Machine-learning estimates, not calculations

cubic Co₂MnAl(100) with an orthorhombic LaRh(010) overlayer by surrogate r2SCAN+rVV10 => work of separation W_sep 3 J/m2
R-3m TlBiS2(0001) on Fm-3m CoO(100) by surrogate r2SCAN+rVV10 => work of separation W_sep 0.4 J/m2
orthorhombic ZrGe₂(021) with an orthorhombic Ta₅B₆(010) overlayer by surrogate r2SCAN+rVV10 => work of separation W_sep 3.2 J/m2
Pm-3m ZrRh3(111) on Pm-3m LaMg(100) by surrogate r2SCAN+rVV10 => work of separation W_sep 3.3 J/m2
Ni(111)/orthorhombic perovskite-type SrHfO₃(001) by surrogate r2SCAN+rVV10 (remark: this method failed a lab check: a work of adhesion's change between two substrates) => work of separation W_sep 1.5 J/m2
cubic CdTe(110) with a hexagonal BaAgSb(10-12) overlayer by surrogate r2SCAN+rVV10 => work of separation W_sep 0.9 J/m2
rhombohedral LiPb(01-12) with a hexagonal Y₅Si₃(10-10) overlayer by surrogate r2SCAN+rVV10 => work of separation W_sep 1.8 J/m2
cubic ZnGa₂O₄(110) with a cubic ScAl₃(110) overlayer by surrogate r2SCAN+rVV10 (remark: this method failed a lab check: work of separation) => work of separation W_sep 2.6 J/m2
hexagonal LiPd(0001) with an orthorhombic Cu₃Al(001) overlayer by surrogate r2SCAN+rVV10 => work of separation W_sep 3 J/m2
rhombohedral Al₂O₃(0001) with a cubic CuAu₃(100) overlayer by surrogate r2SCAN+rVV10 (remark: this method failed a lab check: work of separation) => work of separation W_sep 1.2 J/m2
cubic HfMo₂(100) with a cubic AuZn(110) overlayer by surrogate r2SCAN+rVV10 => work of separation W_sep 3.8 J/m2
rhombohedral KErTe₂(10-14) with a cubic Nb(100) overlayer by surrogate r2SCAN+rVV10 (remark: this method failed a lab check: work of separation) => work of separation W_sep 1.6 J/m2